A fitted model's guesses (not calculations).

ML-r2SCAN+rVV10 with HSE06 band edges predicts that Imma SiB3(110) on Fm-3m Cs2TeCl6(100), fit 3 has a valence band step from Cs2TeCl6 to SiB3 of 1.28 eV.

ML-r²SCAN predicts that the interface between crystalline ScZrN2 and a-ZrO2 (remark: a learned potential made the glass; this method failed a lab check) has an effective work function of 3.48 eV.

ML-r²SCAN predicts that Cu6V2SbO2 (R-3) has a room-temperature resistivity of 75 μΩ-cm.

ML-RPBE gives the (0001) surface of As2InS4 (R-3m) an E_ads of CH3 (RPBE) of 1.09 eV.

ML-r²SCAN gives the Rh2P/CdS(000-1) interface a γ_int of 1.06 J m-2.

ML-r2SCAN with HSE06's shift predicts that amorphous In0.54Se0.33Te0.13 (remark: a learned potential made the glass; this method failed a lab check) has an estimated Tauc gap energy ET of 0.52 eV.

ML-r²SCAN gives the (010) surface of AcAuO3 (Pbcm) a specific surface energy of 0.85 J m-2.

an ML model of the study of adsorption in HSE06+D4 (starting from r2SCAN's structures) predicts that the (111) surface plane of Nb2Ti (Fmmm) has an adsorption energy ΔE_H calculated with HSE06+D4 of -1.25 eV.